Properties predicted by machine learning for real and hypothetical materials.

With ML-r2SCAN with HSE06 band edges, we obtain for Sc3RuC4 on Ge(111) (remark: this method failed a lab check) an electron barrier of 0.46 eV.